| Compound | Symmetry | System | Method | Remark | Transition level ε(-/0) measured from the VBM [eV] |
|---|---|---|---|---|---|
| ordered Ga0.5Al1.5O3 | #148 | N replacing O | ML-r2SCAN with HSE06 band edges | further charges may be stable | 2.76 |
| LuVO4 | #15 | native vanadium interstitial | ML-r2SCAN with HSE06 band edges | further charges may be stable | 3.68 |
| Cu2SiS3 | #9 | Ga replacing Si | ML-DD-RSH-CAM | further charges may be stable | 0.44 |
| ordered ZnSe0.5S0.5 | #160 | Cl replacing Se | ML-HSE06 | further charges may be stable | 2.70 |
| Y3ScO6 | #206 | Ca replacing Sc | ML-r2SCAN with HSE06 band edges | further charges may be stable | 0.81 |
| Na3LiHf2Se6 | C2/m | Fe on Li's site | ML-HSE06 | further charges may be stable | 2.28 |
| C6H4N6O8Pb3 | #15 | vacant N site | ML-HSE06 | further charges may be stable | 3.52 |
| Zn3CdW7S18 | #2 | Br replacing S | ML-r2SCAN | further charges may be stable | 1.50 |
| Dy3Al5O12 garnet | - | In replacing Dy | ML-DD-RSH-CAM | further charges may be stable; 4f levels left out | 6.20 |
| zinc-blende ZnTe | - | Sb replacing Te | ML-r2SCAN+rVV10 with HSE06 band edges | further charges may be stable | 0.32 |
| ordered ZnTe0.5Se0.5 | #156 | Li replacing Zn | ML-DD-RSH-CAM | further charges may be stable | 0.05 |
| La3Y3Al2P2Se11S6 | #63 | Mg replacing Y | ML-r2SCAN+rVV10 with HSE06 band edges | further charges may be stable | 0.60 |